Compound  Space group  Functional  n
tetragonal Sb2Ru3SeS3  P4/mcc  ML-HSE06  4.09
orthorhombic SrCeCuSe2S  Cmcm  ML-r2SCAN and r2SCAN+rVV10  2.54
triclinic La3Mg6Ga3As2O18  P-1  ML-PBEsol+U  2.00
monoclinic Sr2PS2O2  P2_1/c  ML-HSE06  1.90